Estimated by a model fitted to DFT

ML-HSE06 gives Li in place of one Al atom next to interstitial N in wurtzite AlN (remark: shallow levels aren't counted) a +1/0 thermodynamic level (from VBM) of 1.43 eV. estimated HSE06 predicts that F on O's site next to Mo on Al's site in α-Al2O3 (remark: shallow levels aren't counted) has a (+3/+2) level measured from the valence band maximum of 2.18 eV. ML-estimated HSE06 gives the H_i defect directly beside a single Ga atom replacing Si in α-quartz SiO2 (remark: shallow levels aren't counted) a E(0/-2) − E_VBM of 6.44 eV. ML-estimated HSE06 gives one Ag atom in place of a host C atom as a nearest neighbour of substitutional Ag on the C site in cubic diamond (C) (remark: shallow levels aren't counted) a ε(-2/-3) referenced to the valence band edge of 4.93 eV. surrogate HSE06 gives a lanthanum atom occupying a gallium site paired with a Ni_i interstitial in zinc-blende GaSb [F-43m] a binding energy when E_F lies at the valence band's top of 0.11 eV. ML-estimated HSE06 gives Ti occupying one Ge site and an interstitial Cl atom side by side in α-quartz GeO2 a binding energy associated with Ti_Ge(0) + Cl_i(+1) → Ti_Ge–Cl_i(+1) of 0.57 eV. estimated HSE06 gives Ba on Ga's site next to Ca on Ga's site in wurtzite GaN a binding energy (attraction positive) for Ba_Ga(+1) + Ca_Ga(0) → Ba_Ga–Ca_Ga(+1) of 0.69 eV. surrogate HSE06 predicts that a boron atom occupying a silicon site next to lutetium at a carbon site in 4H-SiC [P63mc] (remark: shallow levels aren't counted) has an energy of the +1/0 transition above the valence band top of 1.34 eV. estimated HSE06 gives the Cl_i-Li_i pair in zinc-blende GaAs an energy released by the reaction Cl_i(+1) + Li_i(+1) → Cl_i–Li_i(+2) of 0.01 eV. surrogate HSE06 predicts that substitutional Ni on the B site in the first coordination shell of one Cl atom in an interstitial position in cubic BN (remark: shallow levels aren't counted) has a transition level above valence band (-1/-2) of 4.54 eV. ML-estimated HSE06 gives the Nb_Hf-Nb_Hf pair in monoclinic HfO2 a binding energy for E_F pinned at the conduction band's bottom of -0.09 eV. ML-predicted HSE06 predicts that the La_Zr-O_i pair in monoclinic ZrO2 has a charge-conserving binding energy for La_Zr(0) + O_i(+2) → La_Zr–O_i(+2) of 0.95 eV. surrogate HSE06 predicts that the N_O-Sb_Sc complex in cubic Sc2O3 [Ia-3] (remark: shallow levels aren't counted) has a transition level above valence band (+3/+1) of 1.19 eV. ML-r2SCAN gives the -1 state of interstitial Al in Si3N4 (β-phase) an energy barrier for diffusion (excluding formation) of 0.49 eV. surrogate HSE06 gives migration of interstitial Pd in Ga2O3 [C2/m] (β-phase, charge +3) an activation energy for migration of 0.96 eV. ML-HSE06 predicts that a complex of S replacing a Si atom and a K atom at an interstitial site in silicon has a pair binding energy (S_Si(0) + K_i(+1) + e⁻ → S_Si–K_i(0)) of 0.8 eV.